Machine-learning estimates, not calculations

I41/amd Sn(101) on C2/m SrBi2O4(100) | ML-r2SCAN+rVV10 (remark: this method failed a lab check: work of separation) | ideal work of separation (W_sep) 0.37 J m-2
Pm-3m YZn(111) covered by P6_3/mmc TaS2(0001) | ML-r2SCAN+rVV10 | ideal work of separation (W_sep) 2.44 J m-2
P6_3/mmc Zr(10-10) covered by Cmcm ScGe(001) | ML-r2SCAN+rVV10 | ideal work of separation (W_sep) 2.77 J m-2
Cmcm YSi(111) on P6/mmm YSi2(10-10) | ML-r2SCAN+rVV10 | ideal work of separation (W_sep) 1.94 J m-2
I4/mmm SnF4(001) covered by P6_3/mmc Ti(0001) | ML-r2SCAN+rVV10 (remark: this method failed a lab check: work of separation) | ideal work of separation (W_sep) 4.71 J m-2
P6_3/mmc MnTe(10-10) covered by P6_3/m Nb3S4(10-10) | ML-r2SCAN+rVV10 (remark: this method failed a lab check: work of separation) | ideal work of separation (W_sep) 0.85 J m-2
Fm-3m Cu(100) on P4/nmm LaOBr(001) | ML-r2SCAN+rVV10 (remark: this method failed a lab check: work of separation) | ideal work of separation (W_sep) 0.44 J m-2
Pnma Pd3B(001) on P213 FeSi(110) | ML-r2SCAN+rVV10 (remark: this method failed a lab check: work of separation) | ideal work of separation (W_sep) 3.54 J m-2
Fm-3m K2PtCl6(110) covered by P2_1/c Ba3As14(010) | ML-r2SCAN+rVV10 | ideal work of separation (W_sep) 0.53 J m-2
R-3 SbI3(0001) covered by I-4 Ni3P(110) | ML-r2SCAN+rVV10 (remark: this method failed a lab check: work of separation) | ideal work of separation (W_sep) 0.6 J m-2
F-43m AlSb(100) covered by I-42d CuAlTe2(001) | ML-r2SCAN+rVV10 | ideal work of separation (W_sep) 1.89 J m-2
P4_2/mnm MoO2(100) covered by P-3m1 Co2AlSi2(0001) | ML-r2SCAN+rVV10 | ideal work of separation (W_sep) 1.53 J m-2